Task: estimate the ML-DFT (r2SCAN) result for the (11-26) surface of MgZn3C4N8 (R3m) (from the bulk band edges).
Answer: ionization potential 6.00 eV

Task: estimate the ML-DFT (r2SCAN) result for ZnHfIr6 (P4/mmm).
Answer: predicted band gap 0.00 eV

Task: estimate the ML-DFT (r2SCAN) result for a neutral Eu vacancy in Eu2Cu2Se5 (Pna21) (Eu-rich).
Answer: formation energy 5.81 eV

Q: What does ML-DFT (r2SCAN) give for Sr3ZnPt3SeO9 (P1)?
A: The hole mass is 2.80 m_e.